# Machine-learning estimates for known or invented materials (not calculations)

Formula  Symmetry  System  Functional  Remark  Transition level above valence band (+1/0) [eV]
LaPS  Pnma, #62  As dopant on a S site  ML-DFT-HSE06  further charges may be stable  0.22
Y3Al2GaO9  P-1, #2  Rh dopant on an O site  ML-DFT-HSE06  further charges may be stable  2.96
ZnSc2Te4  I-4, #82  Te on the Sc site  ML-DFT-HSE06  further charges may be stable  0.61
YN  Fm-3m, #225  C dopant on a N site  ML-DFT-HSE06  further charges may be stable  0.27
Cd3(PO4)2  P21/c  In on Cd's site  ML-DFT-HSE06  further charges may be stable  3.92
Zn2Si2SbAs3  C2  P on Si's site  ML-DD-RSH-CAM  further charges may be stable  1.09
ordered NaGa0.5Al0.5S2  I-4, #82  H in an interstitial position  ML-DD-RSH-CAM  further charges may be stable  3.21
ordered Hg0.5Cd0.25Zn0.25S  I-42m, #121  Ho dopant on a Cd site  ML-DD-RSH-CAM  further charges may be stable; 4f levels left out  1.74
NiO  P42/mmc, #131  F dopant on an O site  ML-r2SCAN with HSE06 band edges  further charges may be stable  1.97
ordered Zn0.75Mg0.25Te  I-42m, #121  Te on the Zn site  ML-r2SCAN+rVV10 with HSE06 band edges  further charges may be stable  0.55
MgB2C2  I4/mcm  Si on B's site  ML-DFT-HSE06  further charges may be stable  1.47
Mg4Se3S  Pmn21  F on Se's site  ML-DFT-HSE06  further charges may be stable  3.11